Neural-network predictions for materials that may not exist.

When α-Al(111) on wurtzite-stannite Cu2MgSiSe4(010) is calculated with ML-r2SCAN+rVV10 with HSE06 band edges (remark: this method failed a lab check), the hole barrier height is 1.32 eV.

We ran ML-r2SCAN+rVV10 with HSE06 band edges on orthorhombic RuB2(001) on orthorhombic MgB7(001) (remark: this method failed a lab check) and found that its hole barrier height is 1.12 eV.

We ran ML-r2SCAN+rVV10 with HSE06 band edges on Fddd TiSi2(111) on Aea2 Si2CN4(100) (remark: this method failed a lab check) and found that its hole barrier height is 2.72 eV.

We ran ML-r2SCAN+rVV10 with HSE06 band edges on orthorhombic Mo2C(010) on paraelectric BaAl2O4(0001) (remark: this method failed a lab check) and found that its hole barrier height is 4.34 eV.

We ran ML-r2SCAN+rVV10 with HSE06 band edges on cubic LaPt2(111) on tetragonal BaSe3(001), fit 2 (remark: this method failed a lab check) and found that its hole barrier height is 1.38 eV.

When α-Th(111) on orthorhombic ZnGeN2(100) is calculated with ML-r2SCAN+rVV10 with HSE06 band edges (remark: this method failed a lab check), the hole barrier height is 2.22 eV.

When hexagonal Re(0001) on cubic SrF2(111) is calculated with ML-r2SCAN+rVV10 with HSE06 band edges (remark: this method failed a lab check), the hole barrier height is 6.05 eV.

When tetragonal NbP(001) on cubic ZnGa2O4(100) is calculated with ML-r2SCAN+rVV10 with HSE06 band edges (remark: this method failed a lab check), the hole barrier height is 3.72 eV.